{"formula": "amorphous SiO2/HfO2 with a mixed-oxide dipole layer (75% Nd, 25% Tb)", "xc": "ML-r²SCAN", "remark": "a learned potential made the glass; this method failed a lab check; the HfO2 is largely crystalline", "threshold shift [V]": -0.54}